Surrogate-model predictions

Within ML-predicted HSE, B on C's site next to Y on Si's site in 3C-SiC (space group F-43m) (remark: shallow levels aren't counted) is found to have an ε(+1/0) − E$_{v}$ of 0.38 eV.

The Nb–Zr complex (NbHf–ZrHf) in m-HfO$_{2}$ was studied in ML-predicted HSE (remark: shallow levels aren't counted), where its E$_{c}$ − ε(0/-1) equals 1.19 eV.

Within estimated HSE, the vacancy–H complex (v$_{\mathrm{As}}$–H$_{\mathrm{i}}$) in zinc-blende AlAs is found to have an E$_{b}$ for v$_{\mathrm{As}}^{•}$ + H$_{\mathrm{i}}^{•}$ → (v$_{\mathrm{As}}$-H$_{\mathrm{i}}$)$^{••}$ (isolated defects minus complex) of 1.49 eV.

Within ML-HSE, the Ge–vacancy pair moving on the Zn sublattice in ZnS (space group F$\bar{4}$3m) (zinc-blende, neutral) is found to have a migration barrier of 1.91 eV.